# Properties predicted by machine learning for known or invented materials (not calculations)

At the ML model of the study of adsorption in HSE06+D4 (starting from r²SCAN+rVV10's structures) level, a (110)-oriented surface of ordered Hf0.5Ti0.5Si in Pmn2_1, no. 31 shows an adsorption energy of S by HSE06+D4 of -2.2 eV.
At the ML-r²SCAN+rVV10 with HSE06 band edges level, R-3c LaAlO3(11-20) on Fm-3m SrO(100) shows a valence offset (film less substrate) of -1.2 eV.
According to ML-DFT-HSE06, RbAgSnTe3 in Amm2, no. 38 has an estimated band gap of 0.8 eV.
According to ML-r²SCAN+rVV10, La2MgCSn in P4/mmm, no. 123 has a shear modulus of 49 GPa.
At the ML-DFT-HSE06 level, silicon lanthanum titanium oxide glass (La/(Si+La+Ti) = 0.34, Ti/(Si+La+Ti) = 0.12) (remark: a learned potential made the glass) shows an estimated gap with tail states of 4.9 eV.
According to ML-DD-RSH-CAM, a N vacancy defect (Vac_N) in AlN in P6_3/mmc, no. 194 (remark: further charges may be stable) has a transition level above valence band (0/-1) of 5.3 eV.
According to ML-DFT-r2SCAN, Sr8Li2Tl3B3Rh3 in R3, no. 146 has a shear modulus of 17 GPa.
According to ML-r²SCAN with HSE06's shift, ZnON glass (52.3 at.% Zn, 38.7 at.% O and 9.1 at.% N) (remark: a learned potential made the glass; this method failed a lab check) has an estimated Tauc gap of 1.9 eV.
According to ML-DFT-r2SCAN, SrCaYAsO6 in P4_2/mnm, no. 136 (T = 300 K) has an isotopically pure lattice thermal conductivity of 3 W/(m K).
At the ML model of a dielectric-dependent hybrid + spin-orbit coupling level, the β-Ga1.5Al0.5O3/β-In0.25Al0.75GaO3 heterojunction (substrate: β-AlIn0.25Ga0.75O3(010)) (remark: this method failed a lab check) shows a hole barrier from the first layer into the second of 0.0 eV.
According to ML-DFT-HSE06, tetragonal LaNbO4 has an estimated band gap of 5.9 eV.
At the ML-DFT-r2SCAN level, P2S2O9 in Fdd2, no. 43 shows a static permittivity of 5.4.
According to ML-DFT-r2SCAN, Al–Sn–Te glass (51 at.% Al, 15 at.% Sn and 34 at.% Te) (remark: a learned potential made the glass) has a static dielectric constant of 17.
According to ML-r²SCAN+rVV10, a neutral Rb vacancy in Rb2ScTe3 in C2/m (Rb-rich) has a defect formation energy of 3.1 eV.
At the ML-r²SCAN+rVV10 level, the GeSe2 bilayer (remark: this method failed a lab check) shows a work of separation of 0.26 J/m².
According to ML-DFT-r2SCAN, the (010) surface of HfIn4PtRh4 in Cmmm has a surface energy of 1.0 J/m2.
At the ML-DFT-r2SCAN level, YIn9SbP9 in Pbca, no. 61 (remark: without LO-TO splitting) shows a top optical phonon of 349 cm-1.
At the ML-DFT-PBEsol level, the (110) surface of Nb7AlGa2C7 in P2/m shows a work function of 3.9 eV.
At the ML-DFT-r2SCAN level, a dilute S solute in W in Im-3m shows a heat of solution from its element of 2.8 eV.
At the ML-r²SCAN+rVV10 level, NiAl (110) on V-terminated SrVO3 (001) (remark: this method failed a lab check) shows a work of separation of 1.6 J/m².
According to ML-DFT-r2SCAN, SrAgAl in P21/c has a plasma frequency of 2.6 eV.
According to ML-DFT-r2SCAN, NdCuZn in P-62m, no. 189 has a plasma frequency of 3.8 eV.
At the ML-r²SCAN+rVV10 level, the Ca3In2S6 bilayer (remark: this method failed a lab check) shows a work of separation of 0.36 J/m².
According to ML-DFT-r2SCAN, La2MgBeCu2S6 in P-1, no. 2 has a shear modulus of 37 GPa.